| Formula | Symmetry | Case | Theory | Remark | Result |
|---|---|---|---|---|---|
| P4/nmm HfSiS(001) deposited on I-42d ZnCN₂(100) | - | - | ML-r²SCAN+rVV10 | this method failed a lab check | work of separation 0.41 J/m² |
| film of MoN on H-terminated diamond(111) | - | - | ML-r²SCAN with HSE06 band edges | this method failed a lab check | electron barrier 4.70 eV |
| orthorhombic Sc₁₄CoTe₇PN₇ (101) surface | Imma, No. 74 | - | ML-r²SCAN+rVV10 | - | work function 3.81 eV |
| orthorhombic KSb₃O₄Br₂ | Amm2, No. 38 | - | ML-HSE06 hybrid DFT | - | predicted band gap 2.69 eV |
| a-Ge₇S₁₅Sb₁₀Te₆₈ | - | - | ML-r²SCAN+D3 | a learned potential made the glass | predicted gap without tail states 0.98 eV |
| Cs2PuCoI7 | C2 | - | ML-HSE06 hybrid DFT | - | predicted band gap 2.15 eV |
| TlV5Se8 | Cm | - | ML-r2SCAN meta-GGA | - | hole mass 2.27 m_e |
| tetragonal ordered LiSn₀.₅Ge₀.₅Se₂ | I-42m, No. 121 | - | ML-r²SCANh | - | electronic permittivity 7.56 |
| cubic ScAg | Pm-3m, No. 221 | Ag–Sc antisite pair, charge: 0 | ML-r2SCAN meta-GGA | - | energy to exchange two nearby atoms 1.52 eV |
| tetragonal Ti₂Be₂Ga (201) surface | P4/mbm, No. 127 | - | ML-r2SCAN meta-GGA | - | work function 4.38 eV |
| orthorhombic Rb₂LiInP₂ | Ibam, No. 72 | - | ML-r²SCAN+rVV10 | - | bulk modulus 27.3 GPa |
| amorphous Y91Si9 oxide | - | - | ML-r²SCAN with HSE06's shift | a learned potential made the glass; this method failed a lab check | predicted Tauc gap 5.33 eV |
| CuPd(110) on GeO2(0001) (quartz structure) | - | - | ML-r²SCAN+rVV10 with HSE06 band edges | - | electron barrier 0.48 eV |
| trigonal RbNaSnCl₆ | P312, No. 149 | - | ML-r²SCAN+rVV10 | - | hole mass 16.8 m_e |
| hexagonal Ca₂Mo₃O₈ | P6₃mc, No. 186 | - | ML-r²SCAN+U and HSE06 | - | static dielectric constant 12.5 |
| rhombohedral Ti₁₄C₁₃Bi | R3m, No. 160 | - | ML-r2SCAN meta-GGA | - | phonon-limited resistivity at 300 K 31.6 μΩ cm |
| Cs4TaAl2Pd14 | Immm | - | ML-r2SCAN meta-GGA | - | shear modulus 17.1 GPa |
| orthorhombic Ac₂GeSe₄ | Pnma, No. 62 | Sb_Ge center | ML-DD-RSH-CAM | further charges may be stable | transition level above valence band (+1/0) 1.65 eV |
| P6₃/mmc NiAs(10-10) deposited on R-3m Ba₂NBr(10-14) | - | - | ML-r²SCAN+rVV10 | this method failed a lab check | work of separation 0.98 J/m² |
| monoclinic SnB₃O₆ | P2, No. 3 | - | ML-r2SCAN meta-GGA | without LO-TO splitting | highest zone-center phonon frequency 1581 cm-1 |
| orthorhombic Sc₃IrCl | Cmcm, No. 63 | - | ML-r2SCAN meta-GGA | - | formation energy -1.18 eV/atom |
| amorphous In62La38 oxide | - | - | ML-r²SCAN+rVV10 | a learned potential made the glass | density 6.56 g/cm³ |
| Pd5Pt5Zn2 | C2/m | - | ML-r2SCAN meta-GGA | - | plasma frequency 4.08 eV |
| tetragonal SrMgIn₃ | I-4m2, No. 119 | V_Mg⁰ center, Mg-rich | ML-r2SCAN meta-GGA | - | formation energy 0.86 eV |
| orthorhombic La₁₀Zr₇WC₁₇ | Amm2, No. 38 | - | ML-r2SCAN meta-GGA | - | bulk modulus 117 GPa |
| LuGeO | P4/nmm | (001) surface | ML-r2SCAN meta-GGA | - | adsorption energy of H by r2SCAN -0.70 eV |
| Fm-3m HfN(100) on an I4/mmm Ca₄Bi₂O(001) substrate | - | - | ML-r²SCAN+rVV10 with HSE06 band edges | this method failed a lab check | electron barrier 0.01 eV |
| trigonal YMnNi₂As₂ | P-3m1, No. 164 | - | ML-PBEsol + spin-orbit coupling | - | phonon-limited resistivity at 300 K 46.3 μΩ cm |
| tetragonal ordered Sr₀.₈Ca₀.₂Te (001) surface | I4/mmm, No. 139 | from the bulk band edges | ML-r²SCAN+rVV10 | - | ionization energy 4.67 eV |
| CaMg5Pd2 | Immm | (010) surface | ML-r2SCAN meta-GGA | - | work function 3.37 eV |
| monoclinic SrRhCuSb₂ | C2/m, No. 12 | - | ML-r2SCAN meta-GGA | - | plasma frequency 3.79 eV |
| KCl(001) (rock salt type) covered by Pt(111) | - | - | ML-r²SCAN+rVV10 with HSE06 band edges | - | electron barrier 3.73 eV |